Estimates for ideal, clean interfaces

Co2Si(100) covered by NbAs(101) was studied in ML-predicted r2SCAN+rVV10, where its work of separation equals 4.04 J/m^2.

monoclinic MoO2(10-1) covered by Hf3Ge2(110) was studied in ML-predicted r2SCAN+rVV10, where its work of separation equals 3.46 J/m^2.

Within ML-predicted r2SCAN+rVV10, cubic GaN(110) covered by NaCl(110) is found to have a work of separation of 0.73 J/m^2.

PtCoO2(01-12) covered by TmTl(100) was studied in ML-predicted r2SCAN+rVV10, where its work of separation equals 4.03 J/m^2.